These calculated values have been blurred a little, so none is exact

A complex of a single F atom replacing O and Zr substituting for Hf at nearest-neighbour separation in monoclinic HfO2 was studied in approximate HSE06, where its binding energy, neutral complex from neutral partners equals 0.41 eV.